Output of a DFT surrogate

ML-r²SCAN+rVV10 gives monoclinic H27C14S6N9 in P21/m an electron effective mass of 5 mₑ.

ML-DFT (r2SCAN) gives orthorhombic Bi3La9O15Te5 in C2221 a shear elastic modulus of 31 GPa.

ML-r²SCAN+rVV10 predicts that a-Ta-Ti-Hf-Ge-O (cation ratio Ta:Ti:Hf:Ge = 36:22:21:21) (remark: a learned potential made the glass) has a modulus of elasticity of 96 GPa.

ML-DFT (r2SCAN) gives the (132) surface of WPt2 in Pnma a surface energy γ of 2.4 J m-2.

ML-DFT (r2SCAN) predicts that a-Si-Y-Sc-O (cation ratio Si:Y:Sc = 49:43:8) (remark: a learned potential made the glass) has an estimated electronic band gap taking tail states into account of 4.6 eV.

ML-hybrid DFT (HSE06) predicts that gallium-site magnesium (MgGa) in rhombohedral As4Ga4HgSe in R3m (remark: further charges may be stable) has a (0/−1) level relative to the valence band maximum of 0.0 eV.

ML-DFT (r2SCAN) predicts that rhombohedral Pb2SSe4SnTlY in R3m has an estimated band gap of 0.8 eV.

ML-r²SCAN+rVV10 with HSE06 band edges gives a Fm-3m PtIn2(111) contact on Fm-3m LiF(100) (remark: this method failed a lab check) an n-type Schottky barrier height of 5.4 eV.

ML-DFT (r2SCAN) gives orthorhombic GeO4Ru in P21212 a bulk modulus of 256 GPa.

an ML model of a dielectric-dependent hybrid + SOC gives NaSbO3/KTaO3 on PrScO3(001) (remark: this method failed a lab check) a VBM of NaSbO3 relative to KTaO3 of -0.3 eV.

ML-DFT (r2SCAN) gives rhombohedral In2Lu4S12Sn3 in R3m (remark: without LO-TO splitting) a top zone-centre optical mode of 329 cm^-1.

ML-DFT (r2SCAN) predicts that hexagonal GaMg15(20-21) surface in P-6m2 has an E_vac − E_F of 3.8 eV.

ML-r²SCAN+rVV10 gives Na(110) on Li2SiO3(100) (remark: this method failed a lab check) an interfacial cleavage energy of 0.3 J m-2.

ML-r²SCAN+rVV10 gives monoclinic BrCs6O(131) surface in C2/m an E_vac − E_F of 1.8 eV.

ML-DFT (r2SCAN) gives monoclinic Ba5In6O17Pb3 in C2 an electron effective mass of 0.7 mₑ.

ML-r²SCAN with HSE06 band edges predicts that the MoPt2Si3/O-terminated diamond(111) contact (remark: this method failed a lab check) has an n-type Schottky barrier height of 2.7 eV.